In place of calculations or measurements, all entries below give a machine-learned model's estimate of what the named method would yield. Some random noise has been added.

The predicted dopant segregation energy (best interface site relative to the semiconductor interior, negative if the interface is preferred) for Te on a host lattice site where ZrW$_{2}$ meets Si (001) (remark: an idealized interface), using surrogate r²SCAN, is -2.12 eV.
With surrogate r²SCAN, the segregation energy (energy change on moving the dopant from inside the semiconductor to its most stable interface site) for substitutional Al on the Si site at the Si (111) face beneath a layer of Ca (remark: an idealized interface) is -1.0 eV.
We consider interstitial Li next to interstitial Ni in zinc-blende SiGe (F-43m, an ordered alloy), for which the surrogate HSE pair binding energy (> 0 is attractive) for neutral pair from neutral constituents is about 0.7 eV.
Note that the surrogate r²SCAN dopant segregation energy (best interface site relative to the semiconductor interior, negative if the interface is preferred) for B at an interstitial site at the interface of TiPdGe (relaxed from COD 8102974) on SiGe (001) (remark: an idealized interface) is about -3.23 eV.
For the Ni_i defect at the Ge (001) face beneath a layer of PrYO$_{3}$ (remark: an idealized interface; a learned potential made the glass), we find the surrogate r²SCAN interface segregation energy to be about -0.44 eV.
For N substituting for Si placed at the Be-on-SiGe (001) interface (remark: an idealized interface), the segregation energy (negative when the best interface site is more stable than a site inside the semiconductor) expected from surrogate r²SCAN is -2.8 eV.
Property: work of adhesion (energy per area to part the interface into relaxed surfaces, leaving the impurity where the energy is lower); system: wurtzite-type ZnO (11-20) coated with In (101), with 12.9 atoms/nm² of Ti at the boundary (remark: not checked against measurements); surrogate r²SCAN value: about 1.0 J m-2.
The entry for a film of Ti (0001) on niobium monoxide-type NbO (110) with 0.60 ML of O at the interface (remark: this method has passed no lab check, and failed one on pairs that react) records the surrogate r2SCAN+rVV10 relaxed adhesion energy (work per area to split the interface, minimized over which surface keeps the impurity) as about 3.32 J m-2.
According to surrogate HSE, the binding energy of the complex for neutral pair from neutral constituents (positive = bound) for a vacancy–Mn defect pair (Va(Zn)–Mn(Zn)) in cubic zinc telluride equals 2.23 eV.
Turning to N on the O site next to interstitial B (N_{O}–Bᵢ) in rutile O₂Ti (P4₂/mnm), the surrogate HSE association energy (energy cost of separating the pair) for neutral pair from neutral constituents amounts to about 2.79 eV.
Method: surrogate r²SCAN; property: relaxed work of separation (impurity left on the energetically preferred surface); structure: the Tl (0001)/ζ-Fe2N-type W$_{2}$C (101) interface with 1.3e15 atoms/cm² of S (remark: not checked against measurements); value: 0.8 J m-2.
The value we adopt for the surrogate HSE binding energy (positive if they attract) (between neutral defects) of a vacancy of In next to vanadium on Ga's site in InGaZnO4 (P2/m, an ordered alloy) is 4.1 eV.
The short answer is that the surrogate HSE binding energy (positive if they attract) (between neutral defects) for an Al dopant on a Ga site complexed with a Te dopant on a N site in gallium nitride is 1.0 eV.
If you need the E_bind (positive if bound) for neutral pair from neutral constituents for Ag on Ge's site next to Zr on Ge's site in zinc-blende SiGe (F-43m, an ordered alloy), surrogate HSE gives 0.82 eV.
Result for the defect in diamond-cubic Ge (Fd-3m) made by adding a single Co interstitial to a cluster of two As substituted next to a vacancy (remark: all defects neutral), surrogate HSE level, interstitial trapping energy: 3.17 eV.
When the K (110)/wurtzite-type GaN (10-10) boundary decorated with 11.7 atoms/nm² of S (remark: this method failed its lab check) is treated with surrogate r2SCAN+rVV10, the relaxed separation work is 0.5 J m-2.
The value we adopt for the surrogate HSE binding energy (positive if they attract) (between neutral defects) of a vacancy on the Ge sublattice next to a Cd dopant on a Si site in zinc-blende SiGe (ordered alloy phase) is 2.06 eV.
For the segregation energy (energy change on moving the dopant from inside the semiconductor to its most stable interface site) of interstitial N at the Ge (110) face beneath a layer of NiB (remark: an idealized interface), surrogate r²SCAN yields about -1.6 eV.
